All values below are estimates from a machine-learned model of what the named method would give, not calculations or measurements. Some random noise has been added.

Checked the ML-estimated r2SCAN+rVV10 impurity-modified work of separation for the interface between Sc(0001) and CrB-type VB(111) containing 6.9 H atoms per square nanometre (remark: this method has passed no lab check, and failed one on pairs that react) and got 3.5 J/m2.
The ML-estimated HSE06 value of the total complex binding energy (summed formation energies of the neutral constituents minus that of the neutral cluster) for a vacancy whose nearest neighbours include one Bi and two In in germanium is 3.6 eV.
Property: work of separation; system: a film of TiN(001) on molybdenum disilicide-type MoSi2(001) with F at an areal density of 14.7 nm^-2 at the interface (remark: not checked against measurements); ML-estimated r2SCAN value: 0.9 J/m2.
Estimated neutral binding energy (referenced to the two isolated neutral defects, positive if pairing is favoured) for the nearest-neighbour configuration of an extra Ru atom between lattice sites and a single S atom replacing Ge in SiGe, ordered as zinc blende (the real alloy is random) (ML-estimated HSE06): 1.66 eV.
Entry for vanadium at an interstitial site next to B at a site normally held by Ge in SiGe, ordered as zinc blende (the real alloy is random) (remark: all defects neutral): ML-estimated HSE06 binding energy = about 1.31 eV.
Here the defect-pair binding energy (all species neutral, positive for attraction) for Ga on a host lattice site in the first coordination shell of the Pt_i defect in Si is given by ML-estimated HSE06 as 1.54 eV.
What does ML-estimated r2SCAN give for the dopant segregation energy (best interface site relative to the semiconductor interior, negative if the interface is preferred) of the amorphous Zr0.6Tm0.4O1.54N0.17/Si(001) heterointerface hosting a single Ru interstitial (remark: an idealized interface; a learned potential made the glass)? about -1.13 eV.
Modelling RuAl(110) on ReB2(11-20) (rhenium diboride structure) with 9.4 atoms of Cl per square nanometre between them (remark: this method has passed no lab check, and failed one on pairs that react) with ML-estimated r2SCAN+rVV10, one finds that the relaxed work of separation (impurity left on the energetically preferred surface) is 0.95 J/m².
Next is an interstitial O atom as a nearest neighbour of one As atom in place of a host Si atom in orthorhombic Si2N2O, where ML-estimated HSE06 puts the complex binding energy (sum of the two neutral formation energies minus that of the neutral pair) at 4.56 eV.
For the pair stabilization energy (energy saved by combining two neutral defects into a neutral complex) of the 1NN complex of the O monovacancy with the Ca-on-Cu substitution in Cu2O, ML-estimated HSE06 yields about 0.3 eV.
With exchange and correlation described by ML-estimated HSE06, the complex binding energy (sum of the two neutral formation energies minus that of the neutral pair) for the nearest-neighbour pair of Li at an interstitial site and interstitial Nb in BeO (P63mc) is 0.4 eV.
